Approximate values: calculated results with some random noise added.

In the approximate hybrid DFT (HSE06) description of substitutional W on the Hf site next to substitutional Al on the Hf site in ordered Hf0.5Zr0.5O2 (Pc, ordered alloy phase) (remark: some electrons of Al_Hf–W_Hf(-4) may be the host's own; Al_Hf–W_Hf(-4) may not be converged), the charge-state transition level (-4/-2) referenced to the VBM is about 5.24 eV.
For a system consisting of substitutional O on the As site next to substitutional Be on the Ga site in GaAs (gallium(III) arsenide) (remark: the host may rearrange around Be_Ga–O_As(-2)), the approximate DFT (r2SCAN) charge-state transition level (-2/0) referenced to the VBM is about 1.2 eV.
The VBO (InAs0.125Sb0.875 relative to In0.9375Ga0.0625Sb) for InAs0.125Sb0.875/In0.9375Ga0.0625Sb on InSb(001) (remark: a layer has next to no gap), according to approximate HSE06 + SOC, is about -0.17 eV.
This section concerns Ga interstitial migration in θ-aluminium oxide (q = +3), whose three-dimensional diffusion barrier (upper limit) in approximate DFT (r2SCAN) is 1.5 eV.
System: interstitial H next to interstitial O in HfZrO4 (Pc, an ordered alloy); functional: approximate PBE0; charge-state transition level (-1/+1) referenced to the VBM: 2.3 eV.
Checked the approximate hybrid DFT (HSE06) ΔEm for 3D migration for Si interstitial migration in ZnSe (zinc(II) selenide) (q = 0) and got about 0.2 eV.
The grain boundary segregation free energy that approximate DFT (r2SCAN) assigns to molybdenum containing dissolved lead at 650 kelvin is -1.72 eV.
In the approximate hybrid DFT (HSE06) description of substitutional Y on the Hf site next to substitutional Ti on the Hf site in ordered Hf0.5Zr0.5O2 (Pc, ordered alloy phase), the charge-state transition level (-3/-2) under the CBM is 0.24 eV.
Applied to Im-3m Cr(100) on P63/mmc V2AlC(0001), approximate r2SCAN+rVV10 gives the W_sep as 3.8 J/m^2.
What does approximate hybrid DFT (HSE06) give for the charge-state transition level (-1/0) under the CBM of a vacancy on the O sublattice next to substitutional N on the O site in MgO (magnesia)? about 2.7 eV.
Next is H at an interstitial site next to substitutional Li on the Ga site in beta-gallia, where approximate DFT (r2SCAN) puts the charge-state transition level (0/+1) referenced to the VBM at -0.02 eV.
Estimated metastable charge-state transition level (-2/-1) under the CBM for substitutional Ca on the Hf site next to substitutional C on the O site in monoclinic hafnium dioxide (P21/c) (approximate hybrid DFT (HSE06)): about 1.4 eV.
In the approximate HSE06 + SOC description of Al0.8125Ga0.1875As0.9375P0.0625/AlAs on GaAs(001), the CBO (AlAs relative to Al0.8125Ga0.1875As0.9375P0.0625) is about -0.12 eV.
Within approximate hybrid DFT (HSE06), the binding energy Eb (Si(Y) (q = -1) + Zr(Y) (q = -1) -> (Si(Y)–Zr(Y)) (q = -2), positive if bound) for Si on Y's site next to Zr on Y's site in cubic Y2O3 (Ia-3) comes to 0.45 eV.
For a system consisting of H_i at the In0.5Ga0.5P/GaAs(001) heterointerface (incorporated dose: 1.56x10^14 at/cm2), the approximate DFT (r2SCAN) E_seg (relative to bulk GaAs) is about -0.17 eV.
